Surrogate-model predictions for possibly hypothetical materials (not first-principles results)

At the ML-r²SCAN level, monoclinic BrGdH2O2 (P2_1/m) (remark: without LO-TO splitting) shows an ω_max(Γ) of 3775 1/cm.

At the ML-r2SCAN+rVV10 level, Y4Sb2Te (P3) (remark: without LO-TO splitting) shows an ω_max(Γ) of 188 1/cm.

At the ML-GGA-PBEsol level, orthorhombic BaB2O4 (BBO) (Pnma) (remark: without LO-TO splitting) shows an ω_max(Γ) of 1504 1/cm.

According to ML-r2SCAN+U, monoclinic F7GaInO4V3 (P2_1) (remark: without LO-TO splitting) has an ω_max(Γ) of 728 1/cm.

According to ML-r2SCAN+rVV10, triclinic CoI12Np7 (P1) (remark: without LO-TO splitting) has an ω_max(Γ) of 189 1/cm.

At the ML-r²SCAN level, orthorhombic GeIn2P4Zn (Pmn2_1) (remark: without LO-TO splitting) shows an ω_max(Γ) of 372 1/cm.

According to ML-HSEsol, monoclinic Si2Te2Zn (C2) (remark: without LO-TO splitting) has an ω_max(Γ) of 473 1/cm.

According to ML-r2SCAN+rVV10, Sr2ZnSbP (Cmc21) (remark: without LO-TO splitting) has an ω_max(Γ) of 314 1/cm.

At the ML-r2SCAN+U level, monoclinic Ca2O6TaV (P2_1/c) (remark: without LO-TO splitting) shows an ω_max(Γ) of 814 1/cm.

At the ML-r²SCAN level, NaTeO2(LaO3) (Pbcm) (remark: without LO-TO splitting) shows an ω_max(Γ) of 812 1/cm.

According to ML-r2SCAN+U, rhombohedral MnSiF6 (manganese fluorosilicate) (R-3) (remark: without LO-TO splitting) has an ω_max(Γ) of 750 1/cm.

At the ML-r2SCAN+rVV10 level, monoclinic HfCl4 (hafnium tetrachloride) (P2/c) (remark: without LO-TO splitting) shows an ω_max(Γ) of 378 1/cm.

According to ML-r2SCAN+U, triclinic Co5MgMnO12 (P1) (remark: without LO-TO splitting) has an ω_max(Γ) of 684 1/cm.

According to ML-r2SCAN+rVV10, tetragonal Cs4I5Tl (I4) (remark: without LO-TO splitting) has an ω_max(Γ) of 108 1/cm.

According to ML-r²SCAN, monoclinic HfNb2O7 (C2/c) (remark: without LO-TO splitting) has an ω_max(Γ) of 913 1/cm.

At the ML-r²SCAN level, Sr2SiO3Cl2 (I4/m) (remark: without LO-TO splitting) shows an ω_max(Γ) of 1026 1/cm.